## trigonal MnTi₄S₈(10-13) surface [P-3m1, #164]
an ML model of the study of adsorption in HSE06+D4 (starting from r2SCAN's structures) results
ΔE_ads of H (HSE06-D4): -0.03 eV

## ZnSSe (Se fraction 0.625)/AlAsSb (Sb fraction 0.3125) heterojunction grown on InP(001)
ML-HSE06 with spin–orbit coupling results
remark: this method failed a lab check
VBO (ZnS₀.₃₇₅Se₀.₆₂₅ − AlAs₀.₆₈₇₅Sb₀.₃₁₂₅): -0.85 eV

## tetragonal FePt₁₅S₁₆ [I-4c2, #120]
ML-r²SCAN results
predicted E_gap: 0.34 eV

## trigonal Li₄CaSi₂S₂ [P-3m1, #164]
ML-r²SCAN results
ΔE_f: -1.13 eV/atom

## orthorhombic Ba₂Pd₃Cd₅ [Pbam, #55]
ML-r²SCAN results
ΔE_f: -0.48 eV/atom

## rhombohedral Ag₃TaSeO₃ [R3c, #161], W_Ta
ML-r2SCAN with HSE06 band edges results
remark: further charges may be stable
(-/0) level relative to the valence band maximum: 2.08 eV

## UCdCuGeO7 [P4122]
ML-r²SCAN results
average electron effective mass: 22.5 m0

## amorphous SiO₂/HfO₂ with a mixed-oxide dipole layer (75% Ba, 25% Sn)
ML-r²SCAN results
remark: a learned potential made the glass; this method failed a lab check; the HfO2 is largely crystalline
change in threshold voltage: -1.099 V

## tetragonal CaLa₂Si₂ [P4/mbm, #127]
ML-r²SCAN results
modulus of elasticity in shear: 39.7 GPa

## tetragonal Y₂Pd₉Ag [P4/mmm, #123]
ML-r²SCAN results
ΔE_f: -0.59 eV/atom

## monoclinic KPb₂SrZnV₃O₁₂ [Cc, #9]
ML-r2SCAN+U results
predicted E_gap: 3.31 eV

## hexagonal V₂RuN [P6₃/mmc, #194]
ML-r²SCAN results
ΔE_f: -0.78 eV/atom

## monoclinic NbMn₂C₁₂(1 0 -1) surface [C2/c, #15]
ML-RPBE results
adsorption energy of atomic hydrogen at the GGA-RPBE level: 0.00 eV

## tetragonal RbZnTe₂ [P4/mbm, #127]
ML-r2SCAN+rVV10 results
effective mass of holes: 0.81 m0

## tetragonal Sr₈BiSb₅ [I-4, #82]
ML-r2SCAN+rVV10 results
bulk elastic modulus: 35.0 GPa

## trigonal KMgCrBr₆ [P-31c, #163]
ML-r2SCAN+U+rVV10 results
ΔE_f: -1.41 eV/atom